Surrogate-model predictions

Crystal  Functional  Work of separation W_sep [J/m²]
tetragonal Ta₂B(211)/hexagonal LiPd(0001)  surrogate r2SCAN+rVV10  4